Estimates, from a fitted model

Columns: ML-estimated fundamental band gap [eV]; ML-estimated tensile modulus [gigapascals]
AgAlBr4 (silver tetrabromoaluminate) (space group P-42c, No. 112) 4.5, 14.6
Rb4SrGe3Se9 2.2, 25.5
ScSF 3.1, 114
SnAg2Hg0.1Be0.9S4 (space group I-4) 2.1, 57
Sn2SbS1.15Se0.85I3 1.6, 25.2
Zn0.97Cu0.03O 3.2, 115
Li0.17Cu1.83ZnSnS4 1.5, 74
YIr0.4Bi1.6IO4 (space group P4/mmm) 1.7, 88
CsLiCdS2 3.2, 45.1
Ge0.2Pb0.9Se0.8S0.1 0.58, 42.8
Mg2Si0.75C0.25O4 8.0, 186
Al4SnO7 4.9, 111
CuGa0.74In0.26S2 2.1, 87
La2VNi0.7Cd0.3O6 0.8, 159
ordered K0.5Na0.5F 10.5, 55
Rb3Bi0.2Sb1.8Br9 2.4, 17.9